| crystal | space group | method | estimated VBM–CBM gap [eV] |
|---|---|---|---|
| ZrGeF6 | R-3 | ML-HSE06 | 5.82 |
| BeCu3Se3 | R-3 | ML-HSE06 | 0.00 |
| Y6ZrC8 | Fm-3m | ML-HSE06 | 0.00 |
| K2Sr6Zn2PdSe2O16 | P-1 | ML-HSE06 | 2.96 |
| Cs2InBi | I41cd | ML-HSE06 | 0.88 |
| La4CrOS6 | Cm | ML-DD-r2SCANH with spin-orbit coupling | 2.04 |
| NbON | Pbca | ML-HSE06 | 2.66 |
| Y6BeI12 | R-3 | ML-HSE06 | 0.75 |
| In4Sn3O12 | P-1 | ML-HSE06 | 2.67 |
| YAg6O8Cl | Fm-3m | ML-HSE06 | 0.00 |
| PbAlI4 | P6_3mc | ML-HSE06 | 2.76 |
| YBi2MoO8 | Cmmm | ML-HSE06 | 0.00 |
| CdHCl3 | P2_1/m | ML-HSE06 | 5.07 |
| AgZn3Zr3F20 | P6_3/m | ML-HSE06 | 2.41 |
| BeSiB2N4 | Pc | ML-DD-RSH-CAM with spin-orbit coupling | 7.57 |
| ZrNAt | Pmmn | ML-HSE06 | 1.60 |
| germanium(IV) sulfate | Pnnm | ML-HSE06 | 5.12 |
| Cs3BiGe3O9 | Pmn2_1 | ML-HSE06 | 5.02 |
| ordered BaS0.5Te0.5 | P4/nmm | ML-HSE06 | 2.41 |
| Gd3GaO6 | Cmc2_1 | ML-HSE06 | 5.31 |
| CuLiGa2S4 | C2/c | ML-HSE06 | 2.71 |
| EuY7ScO12 | C2/m | ML-HSE06 | 1.08 |
| SiNi2BRh2 | I4/mmm | ML-HSE06 | 0.00 |
| C2HZnN4O2 | P2_1 | ML-HSE06 | 4.71 |
| Y2HfO5 | C2/c | ML-HSE06 | 5.76 |
| K9Na4In3Ag6Te2As8 | R3 | ML-HSE06 | 1.44 |
| Be2SnSiN4 | Pmn2_1 | ML-HSE06 | 4.06 |
| KB3F8 | P4/nmm | ML-HSE06 | 8.22 |
| Cs3Rb3Sr4Nb2O12 | C2/m | ML-HSE06 | 4.21 |
| Fe2Cu10Sn4IrS18 | P31m | ML-HSE06 | 0.79 |
| CaMgMnP2 | P3m1 | ML-HSE06 | 1.77 |
| Ce6SnSe3S2 | P-31c | ML-HSE06 | 0.00 |